Formula & Symmetry & Case & Method & Remark & Result \\
\hline
amorphous Ga21Te53Se26 & - & - & ML-r²SCAN+D3 & a learned potential made the glass & predicted band gap excluding tail states 1.0 eV \\
ZrS$_{2}$(0001)/BeO(10$\bar{1}$0) heterojunction & - & - & ML-r²SCAN+rVV10 with HSE06 band edges & - & ΔE$_{v}$ (ZrS$_{2}$ relative to BeO) 1.4 eV \\
orthorhombic YZr$_{4}$N$_{6}$ & #63 & - & ML-r²SCAN & - & Drude plasma frequency 2.7 eV \\
trigonal GaTiSbO$_{6}$ & #163 & antimony-on-gallium antisite defect ($\mathrm{Sb_{Ga}}$), under the most favorable growth conditions for the defect & ML-r²SCAN with HSE06 band edges & further charges may be stable & formation energy for E$_{F}$ in the middle of the band gap -1.4 eV \\